Estimated by a model fitted to DFT

ML-predicted hybrid DFT (HSE06) run on rutile TiO2 in P42/mnm, Ca on Ti's site next to Ti on O's site (remark: shallow levels aren't counted) finished: (4+/2+) level relative to the valence band maximum = 2.04 eV
ML-hybrid DFT (HSE06) run on beta-Si3N4, Na replacing Si paired with the H interstitial (remark: shallow levels aren't counted) finished: (1−/2−) level relative to the valence band maximum = 1.83 eV
ML-estimated hybrid DFT (HSE06) run on bixbyite In2O3 in Ia-3, No. 206, La replacing In paired with Mg replacing In (remark: shallow levels aren't counted) finished: (0/1−) level relative to the valence band maximum = 1.01 eV
ML-estimated hybrid DFT (HSE06) run on alpha-quartz SiO2, As replacing Si paired with the Cu interstitial (remark: shallow levels aren't counted) finished: (0/2−) level relative to the valence band maximum = 6.82 eV